Surrogate-model predictions

| Compound | Method | Remark | Work of separation [J/m²] |
|---|---|---|---|
| P-3m1 Co2AlSi2(11-20) on Pbcn Mo2C(010) | ML-predicted r2SCAN+rVV10 | - | 3.85 |
| P42/n Zr3Si(110) on Pm-3m MgAu(110) | ML-predicted r2SCAN+rVV10 | - | 2.8 |
| film of C15 ScNi₂(111) on hexagonal Mg(10-10) | ML-predicted r2SCAN+rVV10 | - | 2.73 |
| film of tetragonal ZrAl₃(101) on rhombohedral Sr₂NBr(10-14) | ML-predicted r2SCAN+rVV10 | this method failed a lab check: work of separation | 1.41 |
| film of monoclinic MgV₂O₆(001) on cubic Si(111) | ML-predicted r2SCAN+rVV10 | - | 1.09 |
| film of hexagonal Tm(10-11) on trigonal La₂O₃(0001) | ML-predicted r2SCAN+rVV10 | this method failed a lab check: work of separation | 1.83 |
| film of orthorhombic CoGe₂(201) on Cu3Au-type PaIr₃(110) | ML-predicted r2SCAN+rVV10 | - | 4.15 |
| Im-3m Nb(100) on F-43m InAs(100) | ML-predicted r2SCAN+rVV10 | this method failed a lab check: work of separation | 3.07 |
| film of cubic LaH₂(111) on tetragonal MnIr(112) | ML-predicted r2SCAN+rVV10 | - | 2.42 |
| film of bcc V(100) on orthorhombic Rh₂O₃(100) | ML-predicted r2SCAN+rVV10 | this method failed a lab check: work of separation | 4.58 |
| film of fcc Au(110) on cubic YN(100) | ML-predicted r2SCAN+rVV10 | this method failed a lab check: work of separation | 1.44 |
| film of cubic InP(100) on hexagonal InN(10-10) | ML-predicted r2SCAN+rVV10 | - | 1.61 |
| I4/mmm Ba3In2O6(001) on P-4m2 InGaP2(001) [zincblende (100)] | ML-predicted r2SCAN+rVV10 | - | 1.03 |
| film of hexagonal Pd₂Si(10-10) on α-ThSiO₄(100) | ML-predicted r2SCAN+rVV10 | this method failed a lab check: work of separation | 1.27 |
| film of 6H SiC(0001)A on hexagonal Ba₄Ta₂O₉(0001) | ML-predicted r2SCAN+rVV10 | - | 0.87 |
| Pm-3m YbIn(111) on Fd-3m YRh2(111) | ML-predicted r2SCAN+rVV10 | - | 3.1 |
| film of β-W(111) on fcc Cu(100) | ML-predicted r2SCAN+rVV10 | - | 4.25 |
| film of trigonal SrMg₂As₂(10-11) on tetragonal AcOCl(001) | ML-predicted r2SCAN+rVV10 | - | 0.41 |
| P63/mmc Hf2S(10-12) on P-3m1 CaZn2As2(10-11) | ML-predicted r2SCAN+rVV10 | this method failed a lab check: work of separation | 1.95 |
| film of tetragonal TaO₂(110) on cubic TiW(110) [bcc (110)] | ML-predicted r2SCAN+rVV10 | - | 2.91 |
| P21/m MoTe2(001) on F-43m ScNiSb(110) | ML-predicted r2SCAN+rVV10 | this method failed a lab check: work of separation | 0.83 |
| film of orthorhombic Hf₃AlN(001) on trigonal BaMg₂P₂(0001) | ML-predicted r2SCAN+rVV10 | this method failed a lab check: work of separation | 1.58 |
| film of cubic TiRu(111) on tetragonal CuMnAs(001) | ML-predicted r2SCAN+rVV10 | - | 3.87 |
| film of rhombohedral LiPb(11-20) on orthorhombic NiSi(011) | ML-predicted r2SCAN+rVV10 | - | 1.53 |